{"formula": "Mg3CaO12", "sg": "R-3c", "xc": "ML-r²SCAN", "predicted bandgap [eV]": 1.2}
{"formula": "Mg4Rh6Y", "sg": "P-6m2", "xc": "ML-r²SCAN", "predicted bandgap [eV]": 0.0}
{"formula": "HfMn3Cu6Te2O12", "sg": "P4/mmm", "xc": "ML-r²SCAN+U+rVV10", "predicted bandgap [eV]": 0.1}
{"formula": "Li2I3", "sg": "C2/m", "xc": "ML-r²SCAN+D4", "predicted bandgap [eV]": 1.8}